Rough figures, taken from calculations and perturbed at random

{"formula": "rhombohedral YOF", "case": "migration of the S interstitial, 2- charge state", "xc": "approximate r2SCAN", "remark": "In r2SCAN a form with the displaced host atom further from the guest, or the host further rearranged, lies up to 0.2 eV below the lowest compact form", "migration barrier (within the (0 0 1) plane) [eV]": 0.53}